Machine-learning estimates, not calculations

Q: What does estimated r²SCAN+rVV10 give for LuPd(100) grown on TbN(100) (remark: this method failed a lab check: work of separation)?
A: The work of separation is 2.68 J/m².

Q: What does estimated r²SCAN+rVV10 give for Cmcm CaTi2O4(021) on Fm-3m Cu(111)?
A: The work of separation is 2.63 J/m².

Task: estimate the estimated r²SCAN+rVV10 result for NbRu(101) grown on Nb5Te4(110).
Answer: work of separation 2.34 J/m²

Task: estimate the estimated r²SCAN+rVV10 result for NbAu2(10-10) grown on Cs2S3(110) (remark: this method failed a lab check: work of separation).
Answer: work of separation 1.22 J/m²

Task: estimate the estimated r²SCAN+rVV10 result for CuAu(101) bonded to HfC(001) (remark: this method has passed no lab check, and failed one on pairs that react).
Answer: work of separation 2.13 J/m²

Task: estimate the estimated r²SCAN+rVV10 result for NbTe2(20-1) grown on CaMg2As2(0001) (remark: this method failed a lab check: work of separation).
Answer: work of separation 0.54 J/m²

Task: estimate the estimated r²SCAN+rVV10 result for V3Sb(110) grown on Pt2B(0001).
Answer: work of separation 5.14 J/m²

Q: What does estimated r²SCAN+rVV10 give for PdCu3(111) grown on Fe(100)?
A: The work of separation is 3.15 J/m².

Q: What does estimated r²SCAN+rVV10 give for Bi2MgO6(101) grown on AlPO4(10-10)?
A: The work of separation is 1.16 J/m².

Task: estimate the estimated r²SCAN+rVV10 result for hexagonal NbN(10-12) grown on VN(100).
Answer: work of separation 3.48 J/m²

Task: estimate the estimated r²SCAN+rVV10 result for TiSe(10-10) grown on Ba2ZrO4(001) (remark: this method failed a lab check: work of separation).
Answer: work of separation 0.33 J/m²

Q: What does estimated r²SCAN+rVV10 give for TaS3(10-1) grown on SiO2(110) (I-42d) (remark: this method failed a lab check: work of separation)?
A: The work of separation is 0.47 J/m².

Task: estimate the estimated r²SCAN+rVV10 result for HfGe2(010) grown on TaNi2(110).
Answer: work of separation 3.86 J/m²

Task: estimate the estimated r²SCAN+rVV10 result for YSb(100) grown on RbLaS2(10-14) (remark: this method failed a lab check: work of separation).
Answer: work of separation 1 J/m²

Task: estimate the estimated r²SCAN+rVV10 result for WTe2(001) grown on CuAu3(110).
Answer: work of separation 0.97 J/m²

Task: estimate the estimated r²SCAN+rVV10 result for Cs2TeBr6(111) grown on hexagonal Si3N4(0001).
Answer: work of separation 0.62 J/m²

Task: estimate the estimated r²SCAN+rVV10 result for Fm-3m ThSe(100) on P6/mmm LaGa2(10-12).
Answer: work of separation 1.57 J/m²

Q: What does estimated r²SCAN+rVV10 give for Ti3O(0001) grown on LuIr2(111)?
A: The work of separation is 6.2 J/m².

Task: estimate the estimated r²SCAN+rVV10 result for P4/mbm V3B2(110) on P4/nmm AgLaOS(102) (remark: this method failed a lab check: work of separation).
Answer: work of separation 2.69 J/m²

Task: estimate the estimated r²SCAN+rVV10 result for Na(110) bonded to Si2N2O(010) (remark: this method failed its lab check).
Answer: work of separation 1.41 J/m²

Q: What does estimated r²SCAN+rVV10 give for P63/mcm Zr5Al3C(10-10) on Cmcm TlI(010) (remark: this method failed a lab check: work of separation)?
A: The work of separation is 0.74 J/m².

Q: What does estimated r²SCAN+rVV10 give for Cu(001) bonded to NbO(110) (remark: this method has passed no lab check, and failed one on pairs that react)?
A: The work of separation is 2.61 J/m².

Task: estimate the estimated r²SCAN+rVV10 result for Pm-3n Nb3Sn(100) on P21/c Pd7Se2(10-1).
Answer: work of separation 4.12 J/m²

Task: estimate the estimated r²SCAN+rVV10 result for Fm-3m TiN(100) on I4/mmm TiH2(112).
Answer: work of separation 2.72 J/m²

Task: estimate the estimated r²SCAN+rVV10 result for IrO2(110) grown on Mn2Au(001).
Answer: work of separation 4.43 J/m²

Q: What does estimated r²SCAN+rVV10 give for Ru(0001) on SiO2(001) (α-cristobalite structure) (remark: this method failed a lab check: a work of adhesion's change between two substrates)?
A: The work of separation is 2.11 J/m².

Q: What does estimated r²SCAN+rVV10 give for AgCl(100) grown on TiO2(112) (I41/amd)?
A: The work of separation is 0.62 J/m².

Task: estimate the estimated r²SCAN+rVV10 result for I4/mcm Nb5Si3(100) on Aea2 Si2CN4(100) (remark: this method failed a lab check: work of separation).
Answer: work of separation 2.31 J/m²

Task: estimate the estimated r²SCAN+rVV10 result for P4/mmm NbIr(100) on Im-3m W(111).
Answer: work of separation 6.12 J/m²

Task: estimate the estimated r²SCAN+rVV10 result for P21/m TaS3(10-2) on P3121 Se(10-10) (remark: this method failed a lab check: work of separation).
Answer: work of separation 0.16 J/m²

Task: estimate the estimated r²SCAN+rVV10 result for TaSi2(10-11) grown on ZrTe(11-20).
Answer: work of separation 2.06 J/m²

Task: estimate the estimated r²SCAN+rVV10 result for Al(100) grown on BaH2(011) (remark: this method failed a lab check: work of separation).
Answer: work of separation 0.94 J/m²